Surrogate-model predictions

baddeleyite-type hafnium(IV) oxide, substitutional Ba on the Hf site paired with the N interstitial (Ba_Hf–N_i) / estimated HSE06 / binding energy for neutral defects (positive if bound) 3.23 eV
4H-carborundum in P63mc, substitutional Ga on the C site paired with substitutional Sn on the Si site (Ga_C–Sn_Si) / surrogate HSE06 / binding energy for Ga_C^0 + Sn_Si^0 ⇌ (Ga_C–Sn_Si)^0 (positive if bound) 0.03 eV